According to ML-r²SCAN, La(ClO4)3 (P6_3/m) (remark: without LO-TO splitting) has a maximum zone-center phonon frequency (no LO-TO splitting) of 1299 cm^-1. According to ML-r²SCAN, Y3Pt (C2) (remark: without LO-TO splitting) has a maximum zone-center phonon frequency (no LO-TO splitting) of 165 cm^-1. According to ML-r²SCAN, Ba2Ga3Ta2O2 (I4/mmm) (remark: without LO-TO splitting) has a maximum zone-center phonon frequency (no LO-TO splitting) of 470 cm^-1. At the ML-r2SCAN+rVV10 level, BaSrCeZrO6 (Amm2) (remark: without LO-TO splitting) shows a maximum zone-center phonon frequency (no LO-TO splitting) of 732 cm^-1. At the ML-r²SCAN level, MgZn2CrN4 (P-4m2) (remark: without LO-TO splitting) shows a maximum zone-center phonon frequency (no LO-TO splitting) of 835 cm^-1. At the ML-r²SCAN level, LiTeO3 (P2_1/m) (remark: without LO-TO splitting) shows a maximum zone-center phonon frequency (no LO-TO splitting) of 786 cm^-1. According to ML-r²SCAN, InAlSeS (Cc) (remark: without LO-TO splitting) has a maximum zone-center phonon frequency (no LO-TO splitting) of 454 cm^-1. At the ML-r²SCAN level, Al4Br3Cl9 (F-43m) (remark: without LO-TO splitting) shows a maximum zone-center phonon frequency (no LO-TO splitting) of 489 cm^-1. According to ML-r²SCAN, ScAlW2N6 (Cmcm) (remark: without LO-TO splitting) has a maximum zone-center phonon frequency (no LO-TO splitting) of 1015 cm^-1. At the ML-r²SCAN level, Ba3Be2Ge5N10 (C2/c) (remark: without LO-TO splitting) shows a maximum zone-center phonon frequency (no LO-TO splitting) of 905 cm^-1. At the ML-r2SCAN+rVV10 level, Cs2SrMg2H8 (P2_1/c) (remark: without LO-TO splitting) shows a maximum zone-center phonon frequency (no LO-TO splitting) of 1429 cm^-1. At the ML-r²SCAN level, Li5AlO4 (pentalithium aluminate) (Pca2_1) (remark: without LO-TO splitting) shows a maximum zone-center phonon frequency (no LO-TO splitting) of 810 cm^-1. At the ML-r2SCAN+U+rVV10 level, K2Cu4SiO7 (C2/m) (remark: without LO-TO splitting) shows a maximum zone-center phonon frequency (no LO-TO splitting) of 926 cm^-1. According to ML-r²SCAN, RhAuS2 (P63/mmc) (remark: without LO-TO splitting) has a maximum zone-center phonon frequency (no LO-TO splitting) of 439 cm^-1. According to ML-r2SCAN+U, SrMn2F6 (Pbcn) (remark: without LO-TO splitting) has a maximum zone-center phonon frequency (no LO-TO splitting) of 462 cm^-1. At the ML-r2SCAN+rVV10 level, Zn8Ga6TeSe5S3 (P3m1) (remark: without LO-TO splitting) shows a maximum zone-center phonon frequency (no LO-TO splitting) of 326 cm^-1.